# ML estimates for materials that may not exist

1. RhAsO [P213]: ML-r2SCAN meta-GGA largest longitudinal g 13 mV m/N